A fitted model's guesses for materials that may not exist.

Crystal  Symmetry  Case  Functional  Remark  Result
InAlAs (In fraction 0.75)–In0.5Al0.5As0.625Sb0.375 heterointerface (substrate: GaAs(001))  -  -  ML-HSE06 + spin-orbit coupling  this method failed a lab check  hole barrier from In0.75Al0.25As into In0.5Al0.5As0.625Sb0.375 -0.38 eV
GaAs–In0.1875Al0.6875Ga0.125As0.5625Sb0.4375 heterointerface (substrate: InP(001))  -  -  ML-HSE06 + spin-orbit coupling  this method failed a lab check  electron barrier from GaAs into In0.1875Al0.6875Ga0.125As0.5625Sb0.4375 0.76 eV
K(110)–Ta2O5(100) interface  -  -  ML-r²SCAN+rVV10 with HSE06 band edges  -  electron injection barrier 0.21 eV
Im-3m Fe(111) on F-43m CdS(110)  -  -  ML-r²SCAN+rVV10  this method failed a lab check  work of separation W_sep 1.92 J/m^2
Hf3TePbI12  P21  -  ML-r²SCAN+rVV10  -  shear modulus 6.4 GPa
MnZn2Pb3Se6S24  P212121  -  ML-DFT (r2SCAN)  -  electron effective mass 6.7 mₑ
Pr2TiO5  Pnma  antisite Ti on the Pr sublattice (Ti_Pr)  ML-DD-RSH-CAM  further charges may be stable; 4f levels left out  acceptor ionization energy (0/-) 5.80 eV
KHfO(AsO4)  P21/c  -  ML-DFT (r2SCAN)  -  predicted energy gap 4.46 eV
GeSe2  I-42d  Ge-site Sb (Sb_Ge)  ML-hybrid DFT (HSE06)  further charges may be stable  acceptor ionization energy (0/-) 1.28 eV
CrGe3Se6  R-3  (11-20) facet  ML-DFT (r2SCAN)  -  surface energy σ 0.34 J/m^2
bilayer CuTe2Cl  -  -  ML-r²SCAN+rVV10  this method failed a lab check  ideal work of separation 0.329 J/m^2
V2NiGe  P4/mmm  -  ML-DFT (r2SCAN)  -  Drude plasma energy ħΩ_p 3.82 eV
Cs5Ac5Pa6Nb4O35  P4  -  ML-hybrid DFT (HSE06)  -  predicted energy gap 4.17 eV
K6Al2GaF15  P-3m1  -  ML-r²SCAN+U  -  E_f -3.42 eV atom⁻¹
Ca3PdO5  P63mc  -  ML-DFT (r2SCAN)  -  static dielectric constant 13.9
SrIr2GeSi  I4mm  -  ML-DFT (r2SCAN)  -  E_f -0.85 eV atom⁻¹
Sc2CAs  P63/mmc  (10-12) facet  ML-DFT (PBEsol)  -  surface energy σ 1.34 J/m^2
SiGe (Ge fraction 0.4375)–InGaSb (In fraction 0.25) heterointerface (substrate: InP(001))  -  -  ML-HSE06 + spin-orbit coupling  this method failed a lab check  hole barrier from Si0.5625Ge0.4375 into In0.25Ga0.75Sb -0.56 eV
Ni4Tl3P4  I4/mmm  (001) surface  ML-DFT (r2SCAN)  -  surface energy σ 0.13 J/m^2
ordered Cs0.5Rb0.5NpF6  R-3  -  ML-r²SCAN and HSE06  -  static dielectric constant 6.26
a-Si0.63Sr0.29P0.08O1.75  -  -  ML-DFT (r2SCAN)  a learned potential made the glass  static relative permittivity 6.72
Nb12V3P9Rh3N2  R-3m  -  ML-DFT (r2SCAN)  -  bulk elastic modulus 222 GPa
Y2Si2O7  C2/c  (001) surface, from the bulk band edges  ML-hybrid DFT (HSE06)  -  E_vac − E_VBM 7.61 eV
GaAsP (P fraction 0.0625)–AlGaSb (Al fraction 0.5625) heterointerface (substrate: InAs(001))  -  -  ML-HSE06 + spin-orbit coupling  this method failed a lab check  hole barrier from GaAs0.9375P0.0625 into Al0.5625Ga0.4375Sb -0.06 eV
amorphous Si46Ga46Sr8 oxynitride with 30% N  -  -  an ML model of a learned potential  -  ρ 3.52 g/cc
ScN  Pm-3m  N and Sc on each other's sites, charge: 0  ML-DFT (r2SCAN)  -  energy cost of swapping two nearby atoms 9.79 eV
Ba5Fe4Ag4  R-3m  -  ML-r²SCAN+rVV10  -  bulk elastic modulus 28.4 GPa
Zr6C2N  C2/m  (31-3) facet  ML-DFT (r2SCAN)  -  work function 3.56 eV
orthorhombic W2C(010)/rhombohedral Ba3Nb2O8(0001)  -  -  ML-r²SCAN+rVV10  this method failed a lab check  work of separation W_sep 1.37 J/m^2
ZrGe7O16  Immm  -  ML-hybrid DFT (HSE06)  -  ε∞ 3.96
Na3BeB5Te3S7  P-1  (101) facet, from the bulk band edges  ML-hybrid DFT (HSE06)  -  E_vac − E_VBM 5.94 eV
InGaP2(110)–CaGe2 interface  -  -  ML-r²SCAN with HSE06 band edges  this method failed a lab check  electron injection barrier 0.73 eV